{"compound": "Nd3TcO8", "space_group": "P2_1/c", "method": "ML-DFT-r2SCAN", "VB1–VB2 splitting [eV]": 0.003}
{"compound": "ordered Hf2Ge0.5Si0.5C", "space_group": "P-6m2", "method": "ML-DFT-r2SCAN", "cohesive energy per atom [eV atom⁻¹]": 7.03}
{"compound": "LaZn4CrB2Au9", "space_group": "R3m", "method": "ML-DFT-r2SCAN", "spectral width of the indefinite-permittivity range [eV]": 0.000}
{"compound": "SrMgGeS4", "space_group": "P2_1/m", "method": "ML-r²SCAN + SOC", "spin splitting of the valence band [meV]": 0.00}
{"compound": "Pt5Ti6", "space_group": "P-6m2", "method": "ML-DFT-r2SCAN", "Poisson ratio": 0.353}
{"compound": "SrMn5F2", "space_group": "Immm", "method": "ML-DFT-r2SCAN", "interconnect figure of merit ρλ [×10⁻¹⁶ Ω m²]": 33.4}
{"compound": "Sr2Zn2Ga", "space_group": "C2/m", "method": "ML-DFT-r2SCAN", "cohesive energy per atom [eV atom⁻¹]": 2.21}
{"compound": "Ag2HgGeTeS3", "space_group": "P-1", "method": "ML-r²SCAN+rVV10 and r²SCAN", "largest ωLO among the polar modes [cm⁻¹]": 399}
{"compound": "CsKCaCdBr6", "space_group": "C2/m", "method": "ML-DFT-HSE06", "estimated Eg^SOC [eV]": 4.43}
{"compound": "YPd2Ga", "space_group": "P6_222", "method": "ML-DFT-r2SCAN", "minimum Drude plasma frequency over polarization directions [eV]": 2.74}
{"compound": "GdCoRuGe2", "space_group": "I-4m2", "method": "ML-DFT-r2SCAN", "saturation magnetisation μ_0M_s [T]": 0.825}
{"compound": "Na4CaHfSnPt", "space_group": "Pmma", "method": "ML-DFT-r2SCAN", "inverse volume compressibility [GPa]": 27}
{"compound": "Pm-3m HoHg(110) on R3c LiNbO3(11-20)", "method": "ML-r²SCAN+rVV10", "interface dipole Δ [eV]": -0.42}
{"compound": "ScTi2As2", "space_group": "I4/mmm", "method": "ML-DFT-r2SCAN", "imaginary dielectric function ε2 (interband only) at 5 eV": 10.0}
{"compound": "YMgO3", "space_group": "Pbcm", "system": "(111) facet", "method": "ML-DFT-r2SCAN", "ESS − EV (filled surface states) [eV]": 0.332}
{"compound": "Ba2RhO3Cl", "space_group": "P4/nmm", "system": "at T = 300 K", "method": "ML-DFT-r2SCAN", "phonon thermal diffusivity [mm²/s]": 1.55}